KNdSb6Te2Se9 (Pm) by ML-r2SCAN+rVV10 and r2SCAN -> hole polaron effective mass 0.52 mₑ
YCuP2S6 (P21) by ML-r2SCAN+rVV10 and r2SCAN -> hole polaron effective mass 2.38 mₑ
Cu3NbOS3 (Cm) by ML-r²SCAN -> hole polaron effective mass 1.36 mₑ
Ta2FePtPb2 (I-42d) by ML-r²SCAN -> hole polaron effective mass 1.44 mₑ